ML-r²SCAN+rVV10 gives RbErS2(0001) (R-3m) on SrY2O4(100) (Pnma) (remark: this method failed a lab check) a work of separation of 0.8 J/m².
ML-r²SCAN+rVV10 predicts that Ga2HfS4 (space group P3m1, trigonal) has an energy of formation of -1.2 eV per atom.
ML-DFT-r2SCAN predicts that a TiCu/α-Ga2O3(0001) Schottky junction has an interface energy of -3.7 J/m².
ML-r²SCAN+rVV10 predicts that non-crystalline Sb39Ge35Te16S10 (remark: a learned potential made the glass) has a formation energy of 0.1 eV/atom.